These calculated values have been blurred a little, so none is exact.

Checked the approximate DFT (r2SCAN) 3D migration energy barrier E_m for Cl migration by the interstitial mechanism in Y2O3 (Ia-3, bixbyite, charge -1) and got 2.0 eV.
Turning to vacancy-assisted diffusion of substitutional In on La sites in hexagonal lanthana (#164, 3- charge state), the approximate DFT (r2SCAN) barrier to migration along the (0 0 1) plane amounts to 1.37 eV.
Method: approximate hybrid DFT (HSE06); property: 3D migration energy barrier E_m; structure: Sb_i diffusion in corundum aluminum oxide (#167, 5+ charge state) (remark: In r2SCAN a form with the displaced host atom further from the guest, or the host further rearranged, lies up to 0.7 eV below the lowest compact form); value: about 4.50 eV.
In approximate DFT (r2SCAN), the 3D migration energy barrier E_m associated with Co migration by the interstitial mechanism in MgO (Fm-3m, rock-salt, charge +1, unpaired electrons: 2) is about 0.0 eV.
The approximate DFT (r2SCAN) number for the barrier to migration along the (0 0 1) plane of Be_i diffusion in bulk 2H-molybdenum disulphide (#194, 2+ charge state) is 1.26 eV.
